# Estimates from a network trained on simulations for materials that may not exist (not first-principles results)

Np$_2$Mg$_9$Se$_{18}$ [Fd$\bar{3}$m, #227] by ML-hybrid DFT (HSE06) → predicted E$_g$ 0.51 eV
Ag$_3$Au$_3$Ge$_4$Al$_6$P$_{12}$ [R3m, #160] by ML-DFT (r2SCAN) → shear modulus G 41.7 GPa
Ba0.5Pb0.5SnO3/LaAl0.5Sc0.5O3 on PbSnO3(001) by an ML model of a dielectric-dependent hybrid+SOC (remark: this method failed a lab check) → conduction band discontinuity ΔE$_c$ (positive if higher in LaAl$_{0.5}$Sc$_{0.5}$O$_3$) 3.08 eV
a-Si$_{0.73}$Zr$_{0.16}$B$_{0.11}$O$_{0.616}$N$_{0.886}$ by ML-DFT (r2SCAN) (remark: a learned potential made the glass) → static relative permittivity 8.8
AgNbO3/Ca0.5Pb0.5Hf0.75Ti0.25O3 on AgNbO3(001) by an ML model of a dielectric-dependent hybrid+SOC (remark: this method failed a lab check) → conduction band discontinuity ΔE$_c$ (positive if higher in Ca$_{0.5}$Pb$_{0.5}$Hf$_{0.75}$Ti$_{0.25}$O$_3$) 1.56 eV
TaAlCd$_2$O$_6$ [R$\bar{3}$, #148] by ML-DFT (r2SCAN) → r2SCAN high-frequency relative permittivity 4.61
TiMn3RuP4 [Pnma], neutral Mn vacancy, Mn-rich by ML-r2SCAN+rVV10 → energy of formation 1.35 eV
GeTeS [P2$_1$/c, #14], neutral S vacancy defect, under sulfur-rich conditions by ML-HSE06+D3 → energy of formation 1.38 eV
interface between AuCu$_3$ and ZnTe (001) by ML-DFT (r2SCAN) → specific interface energy γ$_i$ 0.96 J m-2
LaRh (010) (Cmcm) contact to BP (100) (F$\bar{4}$3m), fit 2 by ML-r2SCAN+rVV10 with HSE06 band edges (remark: this method failed a lab check) → φ$_{Bn}$ 1.16 eV
Sc$_4$N$_5$ (001) surface [I4/m, #87] by ML-DFT (PBEsol) → specific surface energy 1.05 J m-2
PaNiHf$_2$ [P2$_1$/m, #11] by ML-DFT (r2SCAN) → shear modulus G 43.4 GPa
amorphous 60Ta$_2$O$_5$–30.4ZnO–9.6CaO (mol%) by ML-r2SCAN+rVV10 (remark: a learned potential made the glass) → mass per unit volume 7.29 g/cm^3
CuAu(101) on HfO2(110) (polar orthorhombic hafnia structure) by ML-r2SCAN+rVV10 (remark: this method failed a lab check) → interfacial cleavage energy 1.24 J m-2
B27As25N2 [P1], neutral B vacancy, B-rich by ML-DFT (r2SCAN) → energy of formation 1.47 eV
GeFe$_2$O$_4$·2H$_2$O (10$\bar{1}$) surface [C2/c, #15] by ML-r2SCAN+U+rVV10 → specific surface energy 0.67 J m-2
Co2Si on In2AsP(001) by ML-DFT (r2SCAN) → specific interface energy γ$_i$ 1.37 J m-2
W$_2$CuNdO$_8$ [P$\bar{1}$, #2] by ML-DFT (r2SCAN) (remark: 4f levels left out) → predicted E$_g$ 1.48 eV
Ca3Mg4Ga4 [I-4m2] by ML-DFT (r2SCAN) → K$_0$ 42.6 GPa
Fr2U3As2S6 [P-1], (221) surface by ML-DFT (r2SCAN) → IP 3.91 eV
amorphous Si80Zr13Al7 oxynitride with 31% N by ML-DFT (r2SCAN) (remark: a learned potential made the glass) → static relative permittivity 7.03
Au$_2$GeMoO$_6$ [C2/m, #12], interstitial Mo, in the growth environment that most promotes this defect by ML-r2SCAN with HSE06 band edges (remark: further charges may be stable) → defect formation energy with E$_F$ halfway between the VBM and CBM 5.87 eV
Ag4Sc3AlSe8 [P4/nmm] by ML-HSE06 with spin-orbit coupling where it matters, averaged at 300 K, over all directions → ⟨m$_h$*⟩ (HSE06) 0.40 m_e
a-Si$_{0.77}$Sc$_{0.23}$O$_{1.002}$N$_{0.589}$ by an ML model of a learned potential → density (d) 2.86 g/cm^3